Estimates, from a fitted model

ML-estimated fundamental gap [electronvolts]
Rb₂Sr₃V₄O₁₄, 3.06
InAg₂I₅, 2.50
NdSmO₃, 4.90
SnS₀.₆₈Se₀.₃₂ (space group Pnma), 1.01
CeClS, 2.29
MgNa₂SnS₄, 2.85
Ba3NiS6, 1.30
Ag₀.₈₁Cu₂.₁₉PSe₄, 1.44
TmBiAs₂O₈, 3.72
Ga₆P, 0.94
Cs₄In₂CuCl₁₂, 2.44
Rb2NbF7, 6.10
CuAl₀.₃₉Ga₀.₆₁Te₂, 1.51
RbV(AgS2)2, 1.59
K₂Co(SeO₃)₂, 3.58
K₂CoSe₀.₁₈S₁.₈₂ (space group Ibam), 2.01